Surrogate-model predictions

When a substitutional Se impurity at the Ge site paired with a substitutional B impurity at the Si site (Se_Ge–B_Si) in zinc-blende Si0.5Ge0.5 (an ordered alloy) is calculated with ML-DFT-HSE06, the binding energy (positive if they attract) (between neutral defects) is 1.36 eV. When Al on Si's site next to interstitial F in HfSiO4 (space group I41/amd) is calculated with ML-estimated DFT-HSE06, the binding energy (positive if they attract) (Fermi level at the conduction band's bottom) is -0.19 eV.